{"formula": "Pbam Ti9Se2(010) on P212121 Ag2GeO3(001)", "xc": "ML-r²SCAN+rVV10 with HSE06 band edges", "remark": "this method failed a lab check", "electron barrier [eV]": -0.03}
{"formula": "BaS(100) with a NbAu2(10-11) overlayer", "xc": "ML-r²SCAN+rVV10 with HSE06 band edges", "remark": "this method failed a lab check", "electron barrier [eV]": 0.55}
{"formula": "I4/mmm In(110) on Cmcm CaPtO3(011)", "xc": "ML-r²SCAN+rVV10 with HSE06 band edges", "remark": "this method failed a lab check", "electron barrier [eV]": 1.51}
{"formula": "Ba3P2O8(0001) with a TaC(100) overlayer", "xc": "ML-r²SCAN+rVV10 with HSE06 band edges", "remark": "this method failed a lab check", "electron barrier [eV]": 4.06}